Crystal	Space group	Case	Theory	Remark	Result
Bi$_{4}$Si$_{3}$O$_{12}$(110) grown on SrN$_{6}$(011), fit 3	-	-	ML-r2SCAN+rVV10 with HSE06 band edges	-	ΔE$_{v}$ (Bi$_{4}$Si$_{3}$O$_{12}$ relative to SrN$_{6}$) -0.21 eV
body-centered cubic tantalum metal	-	single titanium impurity atom	ML-r2SCAN	-	solution energy E$_{sol}$ (elemental solute reference) 0.30 eV
CrB(010) on WS$_{2}$(0001)	-	-	ML-r2SCAN+rVV10 with HSE06 band edges	this method failed a lab check	Schottky barrier height for electrons 0.63 eV
K2Pt3HfS6	R-3m	(10-17) surface	ML-r2SCAN+rVV10	-	IP 4.46 eV
1L-PtTe$_{2}$ on a TaC(100) electrode	-	-	ML-r2SCAN+rVV10	-	work per unit area to rigidly separate the interface 0.96 J/m2
Li$_{2}$HgGeSe$_{4}$	I$\bar{4}$2m	-	ML-r2SCAN	-	r2SCAN-BTE orientationally averaged lattice thermal conductivity at 300 K in the isotopically pure limit 1.77 W/mK
a-Sn$_{16}$Ge$_{13}$As$_{44}$Te$_{27}$	-	-	ML-r2SCAN+rVV10	a learned potential made the glass	material density 5.50 g/cm³
Mg$_{4}$NiMn$_{3}$O$_{8}$	C222	-	ML-HSE06	-	optical permittivity ε$_{opt}$ 3.88
largely disordered NiSr deposited on a-ZrO$_{2}$	-	-	ML-r2SCAN	a learned potential made the glass	unrelaxed W$_{ad}$ 3.32 J/m2
Sn	I41/amd	dilute P solute	ML-r2SCAN	-	solution energy E$_{sol}$ (elemental solute reference) 0.60 eV
C$_{18}$H$_{54}$B$_{2}$Al$_{2}$Ge$_{4}$	P$\bar{1}$	-	ML-r2SCAN+rVV10	-	bulk elastic modulus 9.1 GPa
amorphous 80.2HfO$_{2}$-19.8In$_{2}$O$_{3}$ (mol%)	-	-	ML-r2SCAN	a learned potential made the glass	static dielectric constant 18.3
(120)-oriented KCu$_{7}$Ga$_{8}$O$_{16}$ surface	C2/m	-	ML-r2SCAN	-	IP 4.37 eV
a-Si$_{0.5}$La$_{0.3}$B$_{0.2}$O$_{1.085}$N$_{0.443}$	-	-	ML-r2SCAN	a learned potential made the glass	static dielectric constant 11.7
CaN$_{2}$Cl$_{2}$	C2/m	-	ML-HSE06	-	estimated VBM–CBM gap 7.22 eV
NbGe$_{2}$/diamond(001) interface	-	-	ML-r2SCAN with HSE06 band edges	this method failed a lab check	Schottky barrier height for electrons 4.18 eV
Zr$_{12}$Be$_{3}$NbN$_{8}$	Fm$\bar{3}$	-	ML-r2SCAN	-	ω$_{p}$ 2.35 eV
Ba$_{2}$BiSeO$_{6}$	Fm$\bar{3}$m	-	ML-r2SCAN	-	ω$_{p}$ 3.10 eV
Na(110) on Ta2O5(100) (B-type pentoxide structure)	-	-	ML-r2SCAN+rVV10 with HSE06 band edges	-	Schottky barrier height for electrons 0.26 eV
film of Cd(0001) on scheelite-type BaWO$_{4}$(101)	-	-	ML-r2SCAN+rVV10 with HSE06 band edges	-	Schottky barrier height for electrons 2.48 eV
In$_{0.5}$Al$_{0.0625}$Ga$_{0.4375}$As/GaAsSb (Sb fraction 0.6875) heterostructure, pseudomorphic on InP(110)	-	-	ML-HSE06 with spin–orbit coupling	this method failed a lab check	ΔE$_{c}$ (GaAs$_{0.3125}$Sb$_{0.6875}$ relative to In$_{0.5}$Al$_{0.0625}$Ga$_{0.4375}$As) 0.55 eV
1L-GeS on an IrO$_{2}$(110) electrode	-	-	ML-r2SCAN+rVV10 with HSE06 band edges	this method failed a lab check	Schottky barrier height for electrons 1.40 eV
Sr$_{5}$Ag$_{3}$Sn$_{6}$Bi$_{3}$Pd$_{10}$	P6$_{3}$/mmc	-	ML-r2SCAN+rVV10	without LO-TO splitting	highest Γ-point phonon frequency 197 cm^-1
film of Sb(0001) on rhombohedral trifluoride-type AlF$_{3}$(11$\bar{2}$0)	-	-	ML-r2SCAN+rVV10 with HSE06 band edges	-	Schottky barrier height for electrons 1.61 eV
(114)-oriented Pt$_{5}$SiSb surface	P4/mmm	-	ML-PBEsol	-	WF 5.14 eV
LiCa2Mg2As3	P63/mmc	-	ML-r2SCAN+rVV10	-	modulus of rigidity 40.8 GPa
Bi$_{2}$Si$_{3}$O$_{9}$	P6$_{3}$/m	N atom occupying a Si lattice site (N$_{\mathrm{Si}}$)	ML-HSE06	further charges may be stable	trap level E$_{t}$ − E$_{v}$ (+/0) 1.40 eV
GaAsP (P fraction 0.125)/AlP heterostructure, pseudomorphic on Ge(110)	-	-	ML-HSE06 with spin–orbit coupling	this method failed a lab check	ΔE$_{v}$ (GaAs$_{0.875}$P$_{0.125}$ relative to AlP) 0.91 eV
W$_{3}$La deposited on a-Al$_{2}$O$_{3}$	-	-	ML-r2SCAN	a learned potential made the glass; this method failed a lab check	gate electrode EWF 3.43 eV
Ca$_{5}$Re$_{3}$	P6$_{3}$/mcm	one rhenium and one calcium atom with their lattice sites swapped, charge: 0	ML-r2SCAN+rVV10	-	close anti-site pair energy 3.29 eV
Ag(100) on SiO$_{2}$(001) [I$\bar{4}$2d]	-	-	ML-r2SCAN+rVV10 with HSE06 band edges	this method failed a lab check	Schottky barrier height for electrons 3.50 eV
Ca$_{4}$Hf$_{5}$Th$_{6}$Se$_{26}$	P$\bar{6}$2m	-	ML-r2SCAN+rVV10	-	hole effective mass m$_{p}$* 0.89 mₑ